A fitted model's guesses for materials that may not exist (not first-principles results)

Compound & Space group & Functional & Result \\
\hline
SbAsSe$_4$ & #5 & ML-r2SCAN+rVV10 & direction-averaged coefficient of linear thermal expansion (CLTE) at room temperature 16 ×10⁻⁶ K⁻¹ \\
BiVO$_4$ & #52 & ML-r2SCAN, quasi-harmonic to first order & mean linear thermal expansion coefficient at room temperature from r2SCAN 10 ×10⁻⁶ K⁻¹ \\
Cu$_2$InHgTe$_4$ & #82 & ML-r2SCAN+rVV10, quasi-harmonic to first order & mean linear thermal expansion coefficient at room temperature from r2SCAN 8 ×10⁻⁶ K⁻¹ \\
Cu3PH2Pd3 & Pm & ML-r2SCAN, quasi-harmonic to first order & mean linear thermal expansion coefficient at room temperature from r2SCAN 15 ×10⁻⁶ K⁻¹ \\
SmNbSe$_4$ & #15 & ML-r2SCAN, quasi-harmonic to first order & mean linear thermal expansion coefficient at room temperature from r2SCAN 16 ×10⁻⁶ K⁻¹ \\
NiCr$_5$S$_8$ & #10 & ML-r2SCAN+rVV10 & direction-averaged coefficient of linear thermal expansion (CLTE) at room temperature 11 ×10⁻⁶ K⁻¹ \\
Ta$_4$Co$_7$Ge$_6$ & #229 & ML-r²SCAN & direction-averaged coefficient of linear thermal expansion (CLTE) at room temperature 9 ×10⁻⁶ K⁻¹ \\
BaPdCr2O8 & Fdd2 & ML-r2SCAN, quasi-harmonic to first order & mean linear thermal expansion coefficient at room temperature from r2SCAN 8 ×10⁻⁶ K⁻¹ \\
Ca$_{12}$Si$_3$GeO$_{20}$ & #12 & ML-r²SCAN & direction-averaged coefficient of linear thermal expansion (CLTE) at room temperature 11 ×10⁻⁶ K⁻¹ \\
MgZr(BO$_3$)$_2$ & #148 & ML-r2SCAN, quasi-harmonic to first order & mean linear thermal expansion coefficient at room temperature from r2SCAN 6 ×10⁻⁶ K⁻¹ \\
BeSiO$_3$ & #62 & ML-r²SCAN & direction-averaged coefficient of linear thermal expansion (CLTE) at room temperature 6 ×10⁻⁶ K⁻¹ \\
Cu$_2$MgSnTe$_4$ & #26 & ML-r2SCAN+rVV10, quasi-harmonic to first order & mean linear thermal expansion coefficient at room temperature from r2SCAN 8 ×10⁻⁶ K⁻¹ \\